Estimates, from a fitted model

Columns: ML-estimated low-frequency dielectric constant; ML-estimated Debye θ [kelvin]; ML-estimated melting point [K]; ML-estimated modulus of rigidity [GPa]; ML-estimated bulk modulus B [GPa]
Li₃CdPSiO₇, 7.9 526 1384 47.2 85
Ca₂NiSi₂O₇, 11.4 506 1798 38.3 105
NaAl₂O₅ (Pmmn), 6.8 649 1382 58 95
SiSeBr2, 4.92 119 406 4.73 9.7
Ba₄CdGd₄S₈Se₃, 17.1 231 1734 27.7 56
Co(ClO₃)₂, 4.91 274 488 13.8 23.1
DyCd₃P₃, 20.0 272 1314 35.5 65
YTiNbO₆, 25.2 522 2040 70 151
Na₂In₂Se₇, 12.2 175 780 11.2 24.1
Ba₂BeWO₆, 18.8 406 2027 73 140
Na₀.₀₁Ag₀.₉₉F, 9.4 194 729 13.1 70
Sr3Ta3BO12 (R-3), 26.1 393 1839 60 134
Sm₂Fe₃Ag₃S₉, 16.5 241 1296 22.9 61
CsMoO₃, 14.8 280 1258 30.3 59
BeScGeO₄(OH), 9.3 630 1521 69 128
EuVO₃.₈₄Se₀.₁₆, 16.5 417 1748 57 143